Estimates for ideal, clean interfaces

When a tetragonal Ta₃B₂(110)/hexagonal Pd₂Si(0001) stack is calculated with surrogate r2SCAN+rVV10, the work of separation is 3.9 J/m².
When a hexagonal CaAgP(101̄0)/cubic ZrO₂(111) stack is calculated with surrogate r2SCAN+rVV10, the work of separation is 1.1 J/m².
When a rock-salt NdTe(100)/cubic BaO(100) stack is calculated with surrogate r2SCAN+rVV10 (remark: this method failed a lab check: work of separation), the work of separation is 0.5 J/m².
When an orthorhombic Ta₅B₆(010)/MoSi2-type TaNi₂(112) stack is calculated with surrogate r2SCAN+rVV10, the work of separation is 5.9 J/m².